Th3Ba2O8 (C2/m) / ML-r2SCAN / total (electronic + ionic) dielectric constant 15
Cu13S3Nb9O36 (P1) / ML-r2SCAN / B0 81 GPa
GaPO4(0001)/BP(111)B / ML-r2SCAN+rVV10 with HSE06 band edges / valence band offset Ev(GaPO4) − Ev(BP) -4.0 eV
Si0.1875Ge0.6875Sn0.125/Si0.25Ge0.75 on Si0.4375Ge0.5625(001) / ML-HSE06 + SOC (remark: this method failed a lab check) / conduction band offset Ec(Si0.25Ge0.75) − Ec(Si0.1875Ge0.6875Sn0.125) 0.0 eV